Machine-learning estimates, not calculations

Calculations on LaPt₂(111) covered by TiIr₃(111) with ML-estimated r2SCAN+rVV10 yield a work of separation of 4 J/m².

With ML-estimated r2SCAN+rVV10, we obtain for P63/mmc Lu(10-10) on Cmc21 Si2N2O(100) (remark: this method failed a lab check: work of separation) a work of separation of 4.2 J/m².

Calculations on Y₃TaO₇(100) covered by BiAlO₃(112̄0) with ML-estimated r2SCAN+rVV10 yield a work of separation of 1.6 J/m².

Calculations on RuSb₂(010) covered by LaVO₄(001) with ML-estimated r2SCAN+rVV10 yield a work of separation of 0.4 J/m².

Calculations on I41/amd YSi2(001) on Pnma CoB(210) with ML-estimated r2SCAN+rVV10 yield a work of separation of 3.1 J/m².

With ML-estimated r2SCAN+rVV10, we obtain for Cr₂AlC(0001) covered by Nb₃Te(111) a work of separation of 4 J/m².

With ML-estimated r2SCAN+rVV10, we obtain for Fd-3m Bi2Ir2O7(100) on Fd-3m YIr2(100) a work of separation of 4.4 J/m².

With ML-estimated r2SCAN+rVV10, we obtain for NiB(111) covered by Sb(0001) a work of separation of 1 J/m².

With ML-estimated r2SCAN+rVV10, we obtain for P21/m TaS3(10-1) on Pm-3m LaSn3(110) a work of separation of 0.9 J/m².

With ML-estimated r2SCAN+rVV10, we obtain for BaSe(100) covered by KF(100) a work of separation of 0.3 J/m².

Calculations on Ga(010)/RhSi(110) with ML-estimated r2SCAN+rVV10 (remark: this method has passed no lab check, and failed one on pairs that react) yield a work of separation of 2.1 J/m².

With ML-estimated r2SCAN+rVV10, we obtain for TiAlN₂(001) [rock salt (100)] covered by β-Co(111) a work of separation of 3 J/m².

With ML-estimated r2SCAN+rVV10, we obtain for P21/m ZrTe3(001) on Pnma SrZrO3(001) (remark: this method failed a lab check: work of separation) a work of separation of 0.5 J/m².

Calculations on Pm-3m TiIr3(100) on Pa-3 RuS2(100) with ML-estimated r2SCAN+rVV10 (remark: this method failed a lab check: work of separation) yield a work of separation of 3.5 J/m².

With ML-estimated r2SCAN+rVV10, we obtain for Fm-3m Pb(100) on C2/m Hf2Te(100) a work of separation of 1.2 J/m².

With ML-estimated r2SCAN+rVV10, we obtain for RbDyS₂(0001) covered by VNi₃(001) (remark: this method failed a lab check: work of separation) a work of separation of 0.4 J/m².

Calculations on CuSe₂(001) covered by YMg(100) with ML-estimated r2SCAN+rVV10 yield a work of separation of 4.8 J/m².

Calculations on In₄Se₃(100) covered by NaTmS₂(101̄4) with ML-estimated r2SCAN+rVV10 yield a work of separation of 0.9 J/m².

With ML-estimated r2SCAN+rVV10, we obtain for I-43d Cu15Si4(100) on Pnma TiSi(210) a work of separation of 2.7 J/m².

Calculations on Pt(100) covered by PdSb₂(110) with ML-estimated r2SCAN+rVV10 yield a work of separation of 3.3 J/m².

Calculations on Fd-3m NdPt2(100) on Pm-3m LaCd(100) with ML-estimated r2SCAN+rVV10 yield a work of separation of 3.1 J/m².

Calculations on YSF(0001) covered by Na₂S(111) with ML-estimated r2SCAN+rVV10 yield a work of separation of 1 J/m².

Calculations on AlN(112̄0) covered by GdScO₃(110) with ML-estimated r2SCAN+rVV10 yield a work of separation of 2.7 J/m².

Calculations on Nb₃Sn(111) covered by Ru₇B₃(0001) with ML-estimated r2SCAN+rVV10 yield a work of separation of 5.7 J/m².

With ML-estimated r2SCAN+rVV10, we obtain for Al₅C₃N(0001) covered by Ag₃Sn(001) (remark: this method failed a lab check: work of separation) a work of separation of 0.8 J/m².

With ML-estimated r2SCAN+rVV10, we obtain for Ag₂SeO₄(001) covered by Cu₃Ge(100) (remark: this method failed a lab check: work of separation) a work of separation of 1.2 J/m².

With ML-estimated r2SCAN+rVV10, we obtain for P3121 BiPO4(10-10) on F-43m ScPtSb(110) a work of separation of 1.6 J/m².

With ML-estimated r2SCAN+rVV10, we obtain for FeNi₃(100) covered by NiMnSb(111) a work of separation of 4.1 J/m².

Calculations on Ca₄As₂O(001) covered by Fe₂B(001) with ML-estimated r2SCAN+rVV10 (remark: this method failed a lab check: work of separation) yield a work of separation of 1.5 J/m².

With ML-estimated r2SCAN+rVV10, we obtain for Pnma GeSe(001) on F-43m GaP(110) a work of separation of 0.5 J/m².

With ML-estimated r2SCAN+rVV10, we obtain for NbFeSb(110) covered by CuRhO₂(011̄2) a work of separation of 2.8 J/m².

With ML-estimated r2SCAN+rVV10, we obtain for Si(110) covered by HfB₂(101̄1) (remark: this method failed a lab check: work of separation) a work of separation of 2.8 J/m².